Note: every value here is a machine-learned estimate of the named method's result; none was calculated or measured. Some random noise has been added.

The table lists the ML-predicted r²SCAN film-substrate work of separation (including relaxation, with the impurity remaining on the surface where it is more stable) for the interface between Pb(111) and La$_2$SiO$_5$(100) containing an amount of F equivalent to 0.80 ML (remark: not checked against measurements) as 1.0 J/m².
Q: What is the ML-predicted r²SCAN relaxed work of separation (impurity left on the energetically preferred surface) for a layer of Nb(110) on a substrate of polar orthorhombic hafnia-structured ZrO$_2$(100) with N impurities at 1.0e15 cm⁻² sandwiched between them (remark: not checked against measurements)? A: 1.99 J/m².
Within ML-predicted r²SCAN, the relaxed work of separation (impurity left on the energetically preferred surface) for the Pd(001)-on-SnO$_2$(101) interface carrying Zr at 7.4 atoms per nm² (remark: not checked against measurements) comes to about 3.5 J/m².
Our ML-predicted r²SCAN estimate of the work of separation for the Ru(0001)/PbO(001) boundary decorated with S at 10.5 atoms per nm² (remark: not checked against measurements) is 0.10 J/m².
When the Au(001)/WB(112) junction incorporating 5.2 atoms/nm² of O (remark: this method has passed no lab check, and failed one on pairs that react) is treated with ML-predicted r²SCAN+rVV10, the relaxed film-substrate work of separation is 0.94 J/m².
The impurity-modified work of separation that ML-predicted r²SCAN+rVV10 assigns to the Fe(110)-on-MoB(112) interface carrying 7.8e14 atoms/cm² of C (remark: this method has passed no lab check, and failed one on pairs that react) is 3.64 J/m².
The work of separation obtained with ML-predicted r²SCAN+rVV10 for Au(001) on MoB$_2$(10-14) with H at 12.8 atoms per nm² trapped beneath the film (remark: this method has passed no lab check, and failed one on pairs that react) is about 0.9 J/m².
At the ML-predicted r²SCAN+rVV10 level, the impurity-modified work of separation for the interface between W(110) and CaF$_2$(111) containing an amount of N equivalent to 0.27 ML (remark: this method failed a lab check: a work of adhesion's change between two substrates) is about 0.71 J/m².
For a system consisting of the Pt(001)/Pd$_2$Si(11-21) interface after the addition of 8.5e14 atoms/cm² of B (remark: not checked against measurements), the ML-predicted r²SCAN work of separation (relaxed, with the impurity staying on whichever surface gives the lower energy) is about 2.1 J/m².
The ML-predicted r²SCAN functional places the relaxed separation work for the Na(110)-on-B-ended MoB$_2$(0001) interface carrying a sheet density of 2.8e14 F atoms per cm² (remark: not checked against measurements) at 1.7 J/m².
According to ML-predicted r²SCAN+rVV10, the work of adhesion (energy per area to part the interface into relaxed surfaces, leaving the impurity where the energy is lower) for a film of Os(0001) on CaF$_2$(111) with Ti at a coverage of 0.54 ML at the interface (remark: this method failed a lab check: a work of adhesion's change between two substrates) equals 1.4 J/m².
With ML-predicted r²SCAN, the film-substrate work of separation (including relaxation, with the impurity remaining on the surface where it is more stable) for an overlayer of Sn(100) on rock salt-structured TaN(001) with B at an areal density of 8.3 nm^-2 at the buried interface (remark: not checked against measurements) is about 1.1 J/m².
If ML-predicted r²SCAN+rVV10 is used for an interface holding N impurities at 7.9e14 cm⁻² between Au(111) and Re-ended ReB$_2$(0001) (remark: this method has passed no lab check, and failed one on pairs that react), the resulting relaxed interfacial work of separation is 0.9 J/m².
For Pt(001)/RuO$_2$(110) with 4.1 atoms/nm² of O between film and substrate (remark: not checked against measurements), the relaxed work of separation (impurity left on the energetically preferred surface) at the ML-predicted r²SCAN level of theory is about 1.77 J/m².
